# Estimates from a network trained on simulations for real and hypothetical materials (not simulated directly)

Compound	Symmetry	System	Functional	Remark	Result
P4/nmm ZrSiSe(001) on R3m GeTe(11-20)	-	-	ML-r²SCAN+rVV10 with HSE06 band edges	this method failed a lab check	electron barrier 0.68 eV
Bi2 Ni1 O4	P4/ncc	diffusion of interstitial O, ion charge: -2, path: the easiest	ML-HSE06 on a learned potential's paths	-	migration barrier 0.84 eV
Ga2 Si1 Ti5	I4/mcm	(101) facet	ML-r²SCAN+rVV10	-	surface energy 2.23 J/m2
HfC deposited on ZnTe(001)	-	-	ML-r2SCAN	-	interface energy 0.95 J/m²
glassy Al–Ge–As (6 at.% Al, 26 at.% Ge and 68 at.% As)	-	-	an ML model of a learned potential	-	density 4.65 g/cm³
Be2 Zr1	P6/mmm	neutral Zr monovacancy, Zr-rich	ML-r2SCAN	-	formation energy 4.18 eV
In2 O4 Sr1	P21/m	O interstitial	ML-HSE06	further charges may be stable	transition level above valence band (0/-1) 2.49 eV
Na1 Sc1 Te2	I-42d	(001) facet	an ML model of the study of adsorption in HSE06+D4 (starting from r²SCAN's structures)	-	adsorption energy of N by HSE06+D4 1.09 eV
glassy SiScAlON (22.6 at.% Si, 15.5 at.% Sc, 1.6 at.% Al, 39.2 at.% O and 21.1 at.% N)	-	-	ML-HSE06	a learned potential made the glass	estimated gap with tail states 4.19 eV
WRh3 deposited on AlN(10-10)	-	-	ML-r²SCAN with HSE06 band edges	this method failed a lab check	electron barrier 3.04 eV
fcc Pd	-	dilute Au dopant	ML-r2SCAN	-	heat of solution from its element -0.13 eV
GaPb on amorphous ZrO2	-	-	ML-r2SCAN	a learned potential made the glass	unrelaxed work of separation 0.36 J/m²
junction between BiGaO3 and SrSn0.75Hf0.25O3 (substrate: PrScO3(001))	-	-	an ML model of a dielectric-dependent hybrid+SOC	this method failed a lab check	hole barrier from the first layer into the second 1.46 eV
glassy hafnium titanium tantalum oxide (Ti/(Hf+Ti+Ta) = 0.3, Ta/(Hf+Ti+Ta) = 0.07)	-	-	ML-r²SCAN+rVV10	a learned potential made the glass	density 7.85 g/cm³
Ag1 Mo1 Se6 Ta1	R3	-	ML-HSE06	-	estimated band gap 0.67 eV
Al2SnO5	Cmcm	-	ML-r²SCANh	-	electronic permittivity 3.15
Bi2 O1 Pb2 Se1 V8	Cmm2	-	ML-r2SCAN	-	formation energy -0.41 eV/atom
Al2 O9 Y4	P21/c	Zr-for-Y substitution, growth conditions most conducive to defect formation	ML-r²SCAN with HSE06 band edges	further charges may be stable	formation energy with Fermi level in mid gap -1.01 eV
cubic BaO(100)/cubic KZnF3(110) interface	-	-	ML-r²SCAN+rVV10 with HSE06 band edges	-	valence offset (film less substrate) 4.51 eV
Fm-3m Fe3Al(111) on P63/mmc Ti2AlN(0001)	-	-	ML-r²SCAN+rVV10	this method failed a lab check	work of separation 4.30 J/m²
Na1 P2	C2/m	Na on the P site, growth conditions most conducive to defect formation	ML-r²SCAN+rVV10 with HSE06 band edges	further charges may be stable	formation energy with Fermi level in mid gap 1.66 eV
Ag1 Hf1 Pd1 Ti1	P4mm	-	ML-r2SCAN	-	estimated band gap 0.00 eV
cubic LaAlO3(110)/orthorhombic Si2CN4(100)	-	-	ML-r²SCAN+rVV10	this method failed a lab check	work of separation 1.92 J/m²
interface between Os(0001) and GaN(10−10)	-	-	ML-r²SCAN+rVV10	this method failed a lab check	work of separation 2.46 J/m²
Ca1 Rb2 S2	P-3m1	-	ML-r2SCAN	-	static dielectric constant 9.2
La1 Mg2 N4 Ta1	Pmn21	(010) facet	ML-r2SCAN	-	ionization potential 4.43 eV
Bi1 S1 Te1 Tl1	R-3m	-	ML-r²SCAN+rVV10	-	estimated band gap 0.59 eV
interface between La(111) and α-silicon nitride-structured Si3N4(10−10)	-	-	ML-r²SCAN+rVV10 with HSE06 band edges	-	electron barrier 3.42 eV
aluminum containing dissolved thallium at 900 kelvin	-	-	ML-r2SCAN	-	free energy of segregation to grain boundaries -0.73 eV
Al2 Ca1 Hf1 O6	C2	-	ML-HSE06	-	electronic permittivity 3.29
CeB2O4I	P-1	-	ML-r²SCAN+U	without LO-TO splitting	highest zone-center phonon 1505 cm-1
Ga1 Sn8 Y4	Pmm2	-	ML-r2SCAN	-	formation energy -0.56 eV/atom